Machine-learning estimates, not calculations

estimated HSE06 run on alpha-Al2O3 in R-3c, I on O's site next to P on O's site (remark: shallow levels aren't counted) finished: trap level Et − Ev (2+/+) = 2.8 eV